Surrogate-model predictions for known or invented materials:

Ga₂S₄Zn [I-42m]
functional: ML-r2SCAN and r2SCAN+rVV10
static k value: 8.7

C₃N₁₀O₆Si₆Sr₃ [P3]
functional: ML-PBE0
static k value: 8.3

Mg₃Na₂Te₄ [P1]
functional: ML-r2SCAN+rVV10
static k value: 9.4

F₃OZr [Cm]
functional: ML-r2SCAN+U+rVV10 and HSE06
static k value: 10.1